Every entry in this file is a machine-learned estimate of what the listed functional would return, not a calculated or measured result. Some random noise has been added.

For reference, the ML-estimated HSE06 binding energy (cost of moving the two defects far apart, all species neutral) for an empty Si lattice site with Ta at a site normally held by Ge as its nearest neighbour in SiGe (F-43m) is about 2.83 eV.
Within the ML-estimated HSE06 approximation, the neutral-state binding energy for a complex of a single Li interstitial and Au on the Ge sublattice at nearest-neighbour separation in Ge (Fd-3m) takes the value about 0.76 eV.
In this work, the binding energy (separated minus paired, all defects neutral) for the Au_Ge substitutional defect and the S_i defect in adjacent positions in the Ge (Fd-3m) lattice at the ML-estimated HSE06 level is 0.7 eV.
The ML-estimated HSE06 functional places the binding energy for a single H interstitial paired with one Pd atom in place of a host Ge atom at nearest-neighbour distance in Ge (remark: all defects neutral) at 1.46 eV.
As for the complex formed when an interstitial Co atom joins a single Be2V defect in Ge, the capture energy (drop in energy on adding one neutral interstitial to the neutral cluster) with ML-estimated HSE06 comes out at 2.7 eV.
With the ML-estimated HSE06 functional, the defect binding energy (pair and separate parts all uncharged, positive means bound) for Ni substituting for Si and the S_Si substitutional defect side by side in SiGe, ordered as zinc blende (the real alloy is random) works out to 1.60 eV.
Question: For the first-neighbour pair formed by substitutional Se on the Ge site and a vacancy on the Ge sublattice in SiGe, ordered as zinc blende (the real alloy is random), what is the neutral binding energy (referenced to the two isolated neutral defects, positive if pairing is favoured) in ML-estimated HSE06? Answer: 2.6 eV.
Using ML-estimated HSE06, we find that the pair binding energy (energy of the isolated neutral defects minus that of the neutral pair) for a defect pair in SiGe with Re on the Si sublattice next to an extra Nb atom between lattice sites is 2.1 eV.
For SiGe, ordered as zinc blende (the real alloy is random) containing Cd substituting for Ge and Se occupying one Ge site as nearest neighbours, the binding energy (separated minus paired, all defects neutral) at the ML-estimated HSE06 level of theory is 1.9 eV.
For the binding energy (neutral pair relative to its separate neutral parts, positive if bound) for Na at a site normally held by Si immediately neighbouring a substitutional Sb atom in silicon, the ML-estimated HSE06 value is 2.0 eV.
For a system consisting of the first-neighbour pair formed by one Pt atom in place of a host Ge atom and an interstitial Al atom in SiGe (F-43m) (remark: all defects neutral), the ML-estimated HSE06 defect-defect binding energy is 2.2 eV.
This section concerns the vacancy-centred Ga4V cluster in germanium after capturing an interstitial Ru atom, whose interstitial binding energy (relative to the existing neutral cluster and a distant neutral interstitial, positive if bound) in ML-estimated HSE06 is 2.87 eV.
For a defect pair in silicon with Co occupying one Si site next to an interstitial Ag atom (remark: all defects neutral), we find the ML-estimated HSE06 defect-defect binding energy to be 1.77 eV.
The value we adopt for the ML-estimated HSE06 binding energy (cost of moving the two defects far apart, all species neutral) of F substituting for Ge directly beside the C_i defect in SiGe, ordered as zinc blende (the real alloy is random) is 3.4 eV.
Evaluating the neutral complex binding energy for interstitial Hf immediately neighbouring W at a site normally held by Si in Si (Fd-3m) with ML-estimated HSE06 gives 2.9 eV.
Q: What is the ML-estimated HSE06 pair binding energy (energy of the isolated neutral defects minus that of the neutral pair) for substitutional Zn on the Ge site and the Ta-on-Ge substitution in adjacent positions in the SiGe lattice? A: about 0.9 eV.
If ML-estimated HSE06 is used for Br substituting for Si adjacent to a vacancy on the Ge sublattice in SiGe, ordered as zinc blende (the real alloy is random), the resulting binding energy (neutral pair relative to its separate neutral parts, positive if bound) is 2.87 eV.
